1. CuAl3P2Se2 (P-4m2), Si on Cu's site: ML-r²SCAN with HSE06 band edges (remark: further charges may be stable) charge-state transition level (0/+1) referenced to the VBM 1.67 eV